Surrogate-model predictions

Task: estimate the ML-HSE06 hybrid DFT result for interstitial Be next to interstitial Ni in Si2N2O in Cmc21 (remark: shallow levels aren't counted).
Answer: (2-/0) charge transition level above the VBM 6.07 eV

Q: What does surrogate HSE06 hybrid DFT give for a Ta–Fe defect pair (Ta_Si–Fe_i) in beta-Si3N4 (remark: shallow levels aren't counted)?
A: The (0/+) charge transition level above the VBM is 3.54 eV.

Task: estimate the ML-estimated HSE06 hybrid DFT result for an As–Cl defect pair (AsC–ClC) in cubic diamond (C) (remark: shallow levels aren't counted).
Answer: (+/2+) charge transition level above the VBM 1.9 eV

Q: What does surrogate HSE06 hybrid DFT give for a F–Lu defect pair (FO–LuHf) in ordered Hf0.5Zr0.5O2 in Pc (chemically ordered alloy) (remark: shallow levels aren't counted)?
A: The (2-/0) charge transition level above the VBM is 5.4 eV.

Task: estimate the estimated HSE06 hybrid DFT result for a Ca–Ti defect pair (CaMo–TiMo) in 2H-MoS2 (remark: shallow levels aren't counted).
Answer: (3-/2-) charge transition level above the VBM 1.38 eV

Task: estimate the estimated HSE06 hybrid DFT result for a Ga–Mn defect pair (Ga_Zn–Mn_i) in wurtzite ZnO (remark: shallow levels aren't counted).
Answer: (+/2+) charge transition level above the VBM 1.54 eV

Task: estimate the estimated HSE06 hybrid DFT result for an Ag–Mo defect pair (AgSi–MoSi) in 4H-SiC (remark: shallow levels aren't counted).
Answer: (-/0) charge transition level above the VBM 1.51 eV

Q: What does surrogate HSE06 hybrid DFT give for a Zr–Li defect pair (Zr_Hf–Li_i) in HfO2 in Pca2_1 (remark: shallow levels aren't counted)?
A: The (2-/-) charge transition level above the VBM is 5.67 eV.

Task: estimate the ML-estimated HSE06 hybrid DFT result for a C–Sc defect pair (CN–ScB) in hexagonal BN (remark: shallow levels aren't counted).
Answer: (+/2+) charge transition level above the VBM 0.25 eV

Task: estimate the ML-HSE06 hybrid DFT result for a Lu–P defect pair (Lu_In–P_i) in ZB InP (remark: shallow levels aren't counted).
Answer: (0/+) charge transition level above the VBM 0.97 eV

Q: What does ML-estimated HSE06 hybrid DFT give for a Mg–Sn defect pair (MgZr–SnZr) in monoclinic ZrO2 in P2_1/c (remark: shallow levels aren't counted)?
A: The (2-/0) charge transition level above the VBM is 1.46 eV.

Q: What does estimated HSE06 hybrid DFT give for a Mo–Si defect pair (MoGa–SiGa) in monoclinic Ga2O3 (remark: shallow levels aren't counted)?
A: The (+/2+) charge transition level above the VBM is 2.81 eV.

Task: estimate the ML-predicted HSE06 hybrid DFT result for an Ag–C defect pair (AgGa–CGa) in wurtzite GaN (remark: shallow levels aren't counted).
Answer: (-/0) charge transition level above the VBM 1.45 eV

Q: What does ML-estimated HSE06 hybrid DFT give for a Cd–Mg defect pair (CdAl–MgAl) in wurtzite AlN in P6_3mc (remark: shallow levels aren't counted)?
A: The (-/0) charge transition level above the VBM is 0.7 eV.

Q: What does ML-HSE06 hybrid DFT give for a B–Ni defect pair (B_Ca–Ni_i) in CaF2 in Fm-3m (remark: shallow levels aren't counted)?
A: The (2+/3+) charge transition level above the VBM is 3.19 eV.

Q: What does ML-estimated HSE06 hybrid DFT give for a Cl–C defect pair (Cl_O–C_i) in rock salt MgO (remark: shallow levels aren't counted)?
A: The (3+/5+) charge transition level above the VBM is 1.12 eV.

Q: What does surrogate HSE06 hybrid DFT give for a Pt–Fe defect pair (Pt_Si–Fe_i) in diamond cubic Si in Fd-3m (remark: shallow levels aren't counted)?
A: The (0/+) charge transition level above the VBM is 0.46 eV.

Task: estimate the ML-predicted HSE06 hybrid DFT result for a B–In defect pair (BSn–InSn) in cassiterite (SnO2) (remark: shallow levels aren't counted).
Answer: (-/0) charge transition level above the VBM 1.2 eV

Task: estimate the ML-estimated HSE06 hybrid DFT result for a vacancy–Na defect pair (v_O–Na_i) in α-Al2O3 (remark: shallow levels aren't counted).
Answer: (-/0) charge transition level above the VBM 7.34 eV

Q: What does ML-HSE06 hybrid DFT give for a Sr–Mn defect pair (Sr_In–Mn_i) in CuAu-type In0.5Ga0.5As (chemically ordered alloy) (remark: shallow levels aren't counted)?
A: The (0/+) charge transition level above the VBM is 0.54 eV.

Task: estimate the ML-estimated HSE06 hybrid DFT result for a Cl–Be defect pair (Cl_Te–Be_i) in zinc blende ZnTe (remark: shallow levels aren't counted).
Answer: (-/+) charge transition level above the VBM 1.85 eV

Q: What does ML-estimated HSE06 hybrid DFT give for a Nb–vacancy defect pair (NbAl–VAs) in zinc blende AlAs in F-43m (remark: shallow levels aren't counted)?
A: The (2+/3+) charge transition level above the VBM is 0.1 eV.

Task: estimate the surrogate HSE06 hybrid DFT result for a Zn–F defect pair (Zn_Si–F_i) in α-quartz SiO2 (remark: shallow levels aren't counted).
Answer: (2-/-) charge transition level above the VBM 3.67 eV

Q: What does ML-estimated HSE06 hybrid DFT give for a P–Zr defect pair (PO–ZrBe) in wurtzite BeO in P6_3mc (remark: shallow levels aren't counted)?
A: The (4+/5+) charge transition level above the VBM is 0.38 eV.

Q: What does surrogate HSE06 hybrid DFT give for a Mn–Zn defect pair (MnIn–ZnIn) in bixbyite In2O3 in Ia-3 (remark: shallow levels aren't counted)?
A: The (-/0) charge transition level above the VBM is 1.94 eV.

Task: estimate the ML-predicted HSE06 hybrid DFT result for an Ag–P defect pair (AgAl–PLa) in rhombohedral LaAlO3 (remark: shallow levels aren't counted).
Answer: (2+/3+) charge transition level above the VBM 0.14 eV

Task: estimate the ML-predicted HSE06 hybrid DFT result for a F–Mn defect pair (FO–MnCu) in Cu2O in Pn-3m (remark: shallow levels aren't counted).
Answer: (0/+) charge transition level above the VBM 0.96 eV

Task: estimate the ML-predicted HSE06 hybrid DFT result for a Ge–Si defect pair (GeW–SiW) in 2H-WSe2 (remark: shallow levels aren't counted).
Answer: (2-/-) charge transition level above the VBM 0.65 eV

Q: What does ML-estimated HSE06 hybrid DFT give for a C–P defect pair (CAs–PGa) in zinc blende GaAs (remark: shallow levels aren't counted)?
A: The (-/0) charge transition level above the VBM is 1.16 eV.

Task: estimate the ML-estimated HSE06 hybrid DFT result for a Li–N defect pair (Li_Si–N_i) in zinc blende Si0.5Ge0.5 (chemically ordered alloy) (remark: shallow levels aren't counted).
Answer: (2-/-) charge transition level above the VBM 0.64 eV

Task: estimate the ML-HSE06 hybrid DFT result for a Na–F defect pair (Na_Ge–F_i) in diamond-cubic Ge (remark: shallow levels aren't counted).
Answer: (2-/0) charge transition level above the VBM 0.4 eV

Task: estimate the ML-estimated HSE06 hybrid DFT result for N on O's site next to interstitial Ni in hexagonal La2O3 in P-3m1 (remark: shallow levels aren't counted).
Answer: (+/2+) charge transition level above the VBM 1.85 eV